Estimates for ideal, clean interfaces

With surrogate r²SCAN+rVV10, we obtain for Ru₄Si₃(010) (Pnma) on ThIr₅(101̄0) (P6/mmm) a work of separation per unit area of 4.21 J m⁻².